Machine-learning estimates, not calculations

{"compound": "P-62m Pd2Si(10-10) on Pnma Nb2C(201)", "method": "surrogate r2SCAN+rVV10", "work of separation (WoS) [J/m^2]": 3.56}